Estimates, from a fitted model

Columns: ML-estimated Debye temperature [K]; ML-estimated heat of formation [eV/at.]; ML-estimated room-temperature thermal conductivity [W/m·K]; ML-estimated volume per atom [Å³]; ML-estimated melting temperature [kelvin]
CsRb2: 48.9, -0.04, 25.6, 98, 329
Bi2Cr3S2: 203, -0.42, 1.66, 20, 1175
Nd2Rh3S2: 278, -1.2, 9.8, 19.0, 1709
MgTe5Pd: 179, -0.40, 1.50, 29, 920
Ag2Cu2Ni(SeO)2 (I4/mmm): 197, -0.46, 2.47, 15.6, 1029
Nd2Zr2TiFeO10: 467, -3.4, 1.81, 12.5, 1950
Sr0.95Ba0.05 (Fm-3m): 141, -0.02, 24.0, 56, 986
Ca2Y(CoO2)4: 466, -2.3, 3.36, 11.4, 1780